At the ML-r2SCAN+rVV10 level, a two-layer CuInP2Se6 slab (remark: this method failed a lab check) shows a work of separation of 0.277 J/m².
According to ML-r2SCAN+rVV10, a two-layer Nb2Te slab (remark: this method failed a lab check) has a work of separation of 0.520 J/m².
At the ML-r2SCAN+rVV10 level, a two-layer FeAsSe3 slab (remark: this method failed a lab check) shows a work of separation of 0.306 J/m².
According to ML-r2SCAN+rVV10, bilayer Mg2Tl2Se5 (remark: this method failed a lab check) has a work of separation of 0.284 J/m².
At the ML-r2SCAN+rVV10 level, a two-layer NbIrTe4 slab (remark: this method failed a lab check) shows a work of separation of 0.364 J/m².
At the ML-r2SCAN+rVV10 level, a two-layer Zn2Al2S5 slab (remark: this method failed a lab check) shows a work of separation of 0.412 J/m².
At the ML-r2SCAN+rVV10 level, a two-layer MgSb2S6 slab (remark: this method failed a lab check) shows a work of separation of 0.260 J/m².
At the ML-r2SCAN+rVV10 level, bilayer FeCl2 (remark: this method failed a lab check) shows a work of separation of 0.207 J/m².
According to ML-r2SCAN+rVV10, a two-layer Ta3GeTe6 slab (remark: this method failed a lab check) has a work of separation of 0.364 J/m².
At the ML-r2SCAN+rVV10 level, bilayer Nb3TeBr7 (remark: this method failed a lab check) shows a work of separation of 0.247 J/m².
According to ML-r2SCAN+rVV10, bilayer ZnCl(OH) (remark: this method failed a lab check) has a work of separation of 0.339 J/m².
At the ML-r2SCAN+rVV10 level, a two-layer ThTeSe slab (remark: this method failed a lab check) shows a work of separation of 0.295 J/m².
According to ML-r2SCAN+rVV10, bilayer MgCl2 (space group 164) (remark: this method failed a lab check) has a work of separation of 0.168 J/m².
At the ML-r2SCAN+rVV10 level, bilayer TaBiTe4 (remark: this method failed a lab check) shows a work of separation of 0.325 J/m².
According to ML-r2SCAN+rVV10, a two-layer ZrIrTe4 slab (remark: this method failed a lab check) has a work of separation of 0.395 J/m².
At the ML-r2SCAN+rVV10 level, bilayer CrSi2 (remark: this method failed a lab check) shows a work of separation of 0.404 J/m².